Estimated by a model fitted to DFT

Q: What does surrogate r2SCAN give for O migration by the vacancy mechanism in GaAs (F-43m) (zinc-blende, on As's site, paired with a vacancy of As, charge +2)?
A: The migration barrier is 2.39 eV.

Q: What does ML-predicted r2SCAN give for vanadium interstitial migration in BAs (F$\bar{4}$3m) (zinc-blende, net charge +4)?
A: The migration barrier is 2.49 eV.

Task: estimate the surrogate HSE06 result for Fe interstitial migration in ZnTe (singly positive).
Answer: migration barrier 0.43 eV

Task: estimate the ML-predicted r2SCAN result for diffusion of the $\mathrm{P_{Se}}$-$\mathrm{v_{Se}}$ complex in ZnSe (singly positive).
Answer: migration barrier 1.65 eV